# Values estimated by a neural network for real and hypothetical materials

Q: What does ML-r²SCAN+rVV10 give for In4 Sc2 Te10 Y9 [P2/m, monoclinic]?
A: The imaginary part of the interband dielectric function at 1.5 eV is 11.1.